These calculated values have been blurred a little, so none is exact

compound	space group	case	theory	remark	result
beta-Ga₂O₃	C2/m, #12	(Ca_{Ga}–Liᵢ) defect complex	approximate HSE	-	E_b (positive if bound) for Fermi level at the conduction band minimum 0.62 eV
3C-SiC	F-43m	N on C's site next to interstitial H	approximate HSE	-	E_b (positive if bound) for N_{C}⁺ + Hᵢ⁻ -> (N_{C}–Hᵢ)⁰ 0.67 eV
HfO₄Zr	Pc, #7	(N_{O}–Ti_{Hf}) defect complex, ordered alloy phase	approximate HSE	-	transition level (3+/+) below E_c 3.94 eV
HfO₄Si	I4₁/amd, #141	(N_{O}–P_{Si}) defect complex	approximate HSE	-	transition level (0/2−) above E_v 5.92 eV
monoclinic HfO₂	-	(Nb_{Hf}–V_{Hf}) defect complex	approximate HSE	Nb_Hf–v_Hf(-4) may not be converged; Nb_Hf–v_Hf can rearrange into a lower defect; v_Hf(-4) may not be converged	E_b (positive if bound) for Nb_{Hf}⁰ + V_{Hf}⁴⁻ -> (Nb_{Hf}–V_{Hf})⁴⁻ 0.56 eV
α-Al₂O₃	R-3c, #167	(C_{O}–Ti_{Al}) defect complex	approximate HSE	-	E_b (positive if bound) for C_{O}⁻ + Ti_{Al}⁺ -> (C_{O}–Ti_{Al})⁰ 1.32 eV
AlN	-	(O_{N}–V_{Al}) defect complex	approximate HSE	v_Al can rearrange into a lower defect	E_b (positive if bound) for O_{N}⁺ + V_{Al}⁰ -> (O_{N}–V_{Al})⁺ 0.99 eV
BN	F-43m	Ag migration by the interstitial mechanism, zinc-blende, charge 0, unpaired electrons: 1	approximate HSE	-	3D migration energy barrier E_m 3.08 eV
alpha-quartz SiO2	P3221	As on Si's site next to N on O's site	approximate HSE	-	E_b (positive if bound) for As_{Si}⁺ + N_{O}⁰ -> (As_{Si}–N_{O})⁺ 0.87 eV
wurtzite GaN	P63mc	Ge on Ga's site next to a vacancy of Ga	approximate HSE	-	E_b (positive if bound) for Fermi level at the valence band maximum -0.19 eV
GaInO₄Zn	P2/m, #10	(Mg_{Zn}–V_{In}) defect complex, ordered alloy phase	approximate HSE	Mg_Zn–v_In(-2) can rearrange into a lower defect; Mg_Zn–v_In(-3) can rearrange into a lower defect; Mg_Zn–v_In can rearrange into a lower defect	triple acceptor level (2−/3−) above E_v 1.47 eV
diamond cubic Si	Fd-3m	Se on Si's site next to interstitial O	approximate HSE	-	E_b (positive if bound) for Se_{Si}²⁺ + Oᵢ⁰ -> (Se_{Si}–Oᵢ)²⁺ 0.15 eV